Machine-learning estimates, not calculations

According to ML-estimated HSE06, the first-neighbour pair formed by As at a site normally held by O and one Mg atom in place of a host Si atom in α-quartz SiO2 (remark: shallow levels aren't counted) has a 0/-1 ionization level above the VBM of 4.07 eV.

According to estimated HSE06, the Sr_Ge-Ni_i pair in rutile GeO2 in P42/mnm (remark: shallow levels aren't counted) has a thermodynamic 0/-1 level above the valence band of 2.88 eV.

At the surrogate HSE06 level, the Li_Mo-Zr_Mo pair in 2H-MoS2 (remark: shallow levels aren't counted) shows a (-1/-2) level measured from the valence band maximum of 0.38 eV.

According to ML-HSE06, an interstitial vanadium atom neighboring S on the O site in monoclinic Ga2O3 (remark: shallow levels aren't counted) has a transition level above valence band (+1/0) of 3.9 eV.

According to ML-predicted HSE06, substitutional In on the Hf site directly beside one Co atom in an interstitial position in ferroelectric orthorhombic HfO2 (remark: shallow levels aren't counted) has a -1/-2 level, VBM-referenced of 5.15 eV.

According to ML-HSE06, a P atom occupying an Al site paired with Zr on the Al site in alpha-Al2O3 (remark: shallow levels aren't counted) has a transition level above valence band (-2/-3) of 6.74 eV.

At the ML-estimated HSE06 level, a complex of arsenic at a boron site and chlorine on the arsenic site in zinc-blende BAs (remark: shallow levels aren't counted) shows a +2/+1 charge-state transition energy above the VBM of 0.75 eV.

According to ML-predicted HSE06, Ag replacing a C atom paired with interstitial Ni in 4H-SiC (remark: shallow levels aren't counted) has a transition level above valence band (-1/-2) of 2.4 eV.

According to ML-HSE06, Ga substituting for P directly beside the Si_In substitutional defect in zinc-blende InP in F-43m (remark: shallow levels aren't counted) has a +1/0 level relative to the VBM of 0.56 eV.

According to estimated HSE06, Lu on La's site next to Nb on La's site in hexagonal La2O3 (remark: shallow levels aren't counted) has a thermodynamic charge transition level (+1/0) from the valence band of 3.88 eV.

According to ML-HSE06, a nearest-neighbor pair of a Cu interstitial and P at an O site in tetragonal rutile SnO2 (remark: shallow levels aren't counted) has a +1/0 level relative to the VBM of 2 eV.

At the ML-HSE06 level, Ba on Ga's site next to interstitial Mn in zinc-blende GaSb (remark: shallow levels aren't counted) shows a ε(0/-1) above the valence band maximum of 0.74 eV.

According to surrogate HSE06, Ca substituting for Ga with the Ni_i defect as its nearest neighbour in cubic GaAs (remark: shallow levels aren't counted) has a transition level above valence band (+1/0) of 0.37 eV.

According to ML-estimated HSE06, the first-neighbour pair formed by the V_Be defect and Ga at a site normally held by O in wurtzite BeO (remark: shallow levels aren't counted) has a position of the +3/+2 level above the VBM of 1.8 eV.

According to ML-estimated HSE06, Ba substituting for Hf next to Ta on the Hf site in HfZrO4 in Pc (an ordered alloy) (remark: shallow levels aren't counted) has a +1/-1 ionization level above the VBM of 1.4 eV.

At the surrogate HSE06 level, a nearest-neighbor pair of a vacancy on the O site and Ta replacing a Sr atom in tetragonal SrTiO3 in I4/mcm (remark: shallow levels aren't counted) shows an energy of the +4/+3 transition above the valence band top of 2.97 eV.